ML-r²SCAN predicts that La2 Pt1 [P4_2/mnm] has a reflectance at 550 nm of 61 %.
ML-r²SCAN predicts that Cu5 Ga2 Pt9 Rh10 Ta6 [R3m] has a reflectance at 550 nm of 54 %.
ML-r²SCAN predicts that Ag1 Cu2 Zn1 [P4/mmm] has a reflectance at 550 nm of 76 %.
ML-r²SCAN gives Au1 Ba6 Ir1 N6 Zr6 [R-3m] a reflectance at 550 nm of 35 %.
ML-r²SCAN predicts that Ir4 Pt1 [I4/m] has a reflectance at 550 nm of 77 %.
ML-r²SCAN gives Ag1 P4 Rh6 [P-6m2] a reflectance at 550 nm of 49 %.
ML-r²SCAN gives Ca8GeAs3Te4 [R-3m] a reflectance at 550 nm of 25 %.
ML-r²SCAN predicts that Ir5 P4 [P6_3/mmc] has a reflectance at 550 nm of 48 %.
ML-r²SCAN gives La3 Ni4 [Immm] a reflectance at 550 nm of 58 %.
ML-r²SCAN gives Hf9Zn3Ga3Sn2Rh3 [F-43m] a reflectance at 550 nm of 51 %.
ML-r²SCAN gives Al4 As3 Ba3 Ga2 Pd12 [Cm] a reflectance at 550 nm of 50 %.
ML-r²SCAN predicts that Ag1 Ni1 Ti2 [P4/mmm] has a reflectance at 550 nm of 45 %.
ML-r²SCAN gives C2 Ca2 Cu1 Ni6 Pd1 [P4mm] a reflectance at 550 nm of 54 %.
ML-r²SCAN gives O6Pd5Si [Cmmm] a reflectance at 550 nm of 34 %.
ML-r²SCAN gives Ni15InAl4 [P4/mmm] a reflectance at 550 nm of 66 %.
ML-r²SCAN gives B4 Ga2 Ir3 Pd2 Sr2 Zr1 [Fmmm] a reflectance at 550 nm of 46 %.